compound; space group; case; theory; κL (isotopically pure) [W/mK]
Be2HgSiTe2S2; Fmm2; at 300 K; ML-r²SCAN+rVV10; 2.5
CaVSi2O7; C2; evaluated at temperature T = 300 K; ML-r²SCAN+U; 5